# Machine-learning estimates (not first-principles results)

[ML-r²SCAN+rVV10] amorphous Ge7Te68Se25 (remark: a learned potential made the glass): formation energy per atom (E_form) = 0.1 eV per atom
[ML-r²SCAN+rVV10 with HSE06 band edges] lead(001)/La-ended X1 oxyorthosilicate-type lanthanum oxyorthosilicate (010): electron barrier height = 2.5 eV
[ML-r²SCAN+U] In2CuFeO4 (P2/m), at 300 K: κ_lat without phonon-isotope scattering = 16 W/m·K
[ML-r²SCAN] TaMoN/InAlP2(110): energy per unit interface area = 0.5 J/m2
[ML-r²SCAN] YbAl14Ga (Cmmm): enthalpy of formation = 0.0 eV per atom
[ML-HSE06] Sr2Y2O5 (Pnma): ε∞ = 3.3
[ML-r²SCAN] Rh2CuIn (R-3m): bare plasma frequency ωpl = 5.2 eV
[ML-r²SCAN] YMg8Ti3Pt12 (Ia-3d): bulk elastic modulus = 145 GPa